Estimates, from a fitted model

# ML-estimated highest phonon frequency [cm-1]; ML-estimated atomic volume [Å³]
Ba2MgTi2O7 | 806, 14.01
TiFeCr0.92Sm0.08PbO6 | 730, 11.41
In3Fe5S12 | 378, 20.9
ZnSiSb2 | 354, 27.0
Ir0.95Pt0.05O2 | 774, 10.72
TlNO2 | 1220, 16.85
NaAuN4O12 | 1621, 13.60
Bi0.7Y0.3VO4 | 906, 13.64
BBr0.85Cl0.15 | 1211, 22.9
monoclinic Mg2As0.06P1.94O7 (#12) | 1220, 10.74
MnRhF4 | 526, 13.02
Cu3SeS3Cl | 389, 19.39
La2CuSi3 | 371, 21.5
ErSBr | 298, 28.2
Ca4SiO6 | 914, 13.28
rhombohedral EuI3 (#148) | 146, 41.1
Ge7Br2F12 | 525, 18.54
Be0.25Zn0.75I2 | 469, 36.9
K2LiAlCl6 | 401, 23.6
Ag5(AsO4)Se | 646, 16.03
P2ICl9 | 575, 29.8
monoclinic Pb3PO5F (#14) | 1025, 15.95
OsBr4 | 288, 29.1
HfS2O8 | 1295, 11.52